# Machine-learning estimates (not first-principles results)

We ran ML-r²SCAN + spin-orbit coupling on Na₂Cr₂O₇ (sodium dichromate) (No. 15) and found that its valence spin splitting is 0.00 meV.
We ran ML-r²SCAN on Ba2Pt4In3Ge (P-4m2) and found that its formation energy with spin-orbit coupling is -0.72 eV/atom.
We ran ML-r²SCAN on K₃Sc(VO₄)₂ (No. 147) and found that its elastic constant (C33) is 86 GPa.
We ran ML-r²SCAN on NaNH₂ (sodium amide) (No. 36) and found that its electronic polarisability is 3.48 Å³ per formula unit.
We ran ML-r²SCAN on La7Ti3Cu4Sb9TeO31 (P4mm) and found that its hole Frohlich coupling is 3.6.
We ran ML-r²SCAN on NaNp₂AgCl₅F₅ (No. 79) and found that its predicted least direct gap with spin-orbit coupling is 1.19 eV.
When Cr at the Ga position in ordered Ga₀.₂₅Al₀.₇₅P (No. 215) is calculated with ML-HSE06 (remark: further charges may be stable), the transition level below conduction band (0/-1) is 0.92 eV.
When Zr₁₀Hg₃Sb₃ (zirconium mercury antimonide) (No. 187) is calculated with ML-r²SCAN, the interband ε2 (2 eV) is 19.7.